PbS (Fm-3m), Pb vacancy / ML-DFT-HSE06 (remark: further charges may be stable) / acceptor ionization energy (0/−) 0.02 eV